crystal & theory & remark & result \\
\hline
amorphous GeO$_2$-doped SnO$_2$ (18 mol% GeO$_2$) & ML-r²SCAN+rVV10 & a learned potential made the glass & formation energy -1.71 eV/atom \\
NbB$_2$–AlN(0001) interface & ML-r²SCAN with HSE06 band edges & this method failed a lab check & electron barrier 2.88 eV \\
Co with Si in solid solution (400 K) & ML-r²SCAN & - & free energy of segregation to grain boundaries -0.31 eV \\
In0.1875Ga0.8125As0.5625P0.4375/AlAs0.75Sb0.25 on GaAs(001) & ML-HSE06 + SOC & this method failed a lab check & hole barrier from the first layer into the second -0.11 eV \\